# Learned estimates of DFT results for possibly hypothetical materials (not simulated directly)

[ML-r2SCAN on a learned potential's paths] Mg3SnRh in Pm-3m, No. 221, Mg hopping between interstitial positions, path: the easiest: migration barrier = 0.26 eV
[ML-DFT (r2SCAN)] TaGeH in P-6m2, No. 187: energy of formation = -0.26 eV per atom
[ML-hybrid DFT (HSE06)] Cu4Ge3O8 in R-3m, No. 166: electronic permittivity = 4.49
[ML-DFT (r2SCAN)] melt-quenched amorphous SiAlOxNy (Si:Al = 74:26, O:N = 79:21) (remark: a learned potential made the glass): predicted gap with tail states = 3.96 eV
[ML-DFT (r2SCAN)] W3Ir on amorphous HfO2 with 4.5 O/nm² between them (remark: a learned potential made the glass): unrelaxed work of separation = 3.18 J/m²
[ML-r2SCAN+rVV10] KNa3Ga4Te8 in C2, No. 5, for T = 300 K: isotopically pure lattice thermal conductivity = 0.42 W/(m K)
[ML-DD-RSH-CAM] BaZn2(PO4)2 in P21/c, Ba on Zn's site (remark: further charges may be stable): transition level above valence band (+1/0) = 2.35 eV
[ML-DFT (r2SCAN)] double perovskite Sr2GaTaO6 in Fm-3m, No. 225: bulk modulus = 187 GPa
[ML-r2SCAN+rVV10] Ca2Sn in Fm-3m, No. 225, (1 1 1) surface: surface energy = 0.56 J/m²
[ML-DFT (r2SCAN)] Mg3Zr gate on a-HfO2 (remark: a learned potential made the glass): unrelaxed work of separation = 1.94 J/m²
[ML-DFT (r2SCAN)] crystalline V3MoN4 on amorphous Al2O3 (remark: a learned potential made the glass; this method failed a lab check): effective work function = 3.81 eV
[ML-r2SCAN+rVV10 with HSE06 band edges] interface between CuAu(101) and Sn-terminated calcium stannate (010): electron barrier = 1.61 eV